Machine-learning estimates for known or invented materials (not simulated directly).

I41md NbAs(101) on I-42d MgGeP2(001) | ML-r²SCAN+rVV10 with HSE06 band edges (remark: this method failed a lab check) | n-type SBH 1.09 eV
YV3Zn2Ag2S6O6 in P-1, no. 2 | ML-DFT-r2SCAN | effective mass of electrons 4.8 m_0
melt-quenched amorphous Si0.75Zr0.25O1.455N0.364 | ML-r²SCAN+rVV10 (remark: a learned potential made the glass) | dens. 3.16 g/cc
BiAl3Sb4 in P-43m, Al on Bi's site, in the growth that favours it most | ML-r²SCAN with HSE06 band edges (remark: further charges may be stable) | midgap formation energy 0.19 eV
triclinic LiTiO(PO4) | ML-DFT-r2SCAN | estimated E_gap 3.60 eV
melt-quenched amorphous Ru27Ge26As8Te39 | ML-r²SCAN+D3 (remark: a learned potential made the glass) | energy of formation per atom -0.63 eV atom⁻¹
V2W3Si3C in P6_3/mcm, no. 193, (11-22) slab | ML-RPBE | RPBE E_ad(CO) -1.60 eV
MgO(100)/TmOI(001), lattice match 2 | ML-r²SCAN+rVV10 (remark: this method failed a lab check) | interface separation energy 0.28 J/m²
InBi(001)/KLaO2(10-14) | ML-r²SCAN+rVV10 (remark: this method failed a lab check) | interface separation energy 0.32 J/m²
Ag2SeF6 in P4_2/mnm, no. 136 | ML-r²SCAN0 (remark: without LO-TO splitting) | highest optical phonon frequency at Γ 542 cm⁻¹
GeSe(001)/TlI(010) heterojunction, lattice match 2 | ML-r²SCAN+rVV10 with HSE06 band edges | valence band offset ΔE_v (positive if lower in TlI) 0.58 eV
SrTaCl6 in Fm-3m, (111) surface | ML-DFT-r2SCAN | E_surf 0.11 J/m²